Estimates from a network trained on simulations for real and hypothetical materials:

ML-r2SCAN and r2SCAN+rVV10 run on MgMn2Se3 [P63/mcm] finished: electronic permittivity = 7.64
ML-r²SCAN run on zinc antimonate (ZnSb2O6) [Pbam, #55] finished: electronic permittivity = 4.20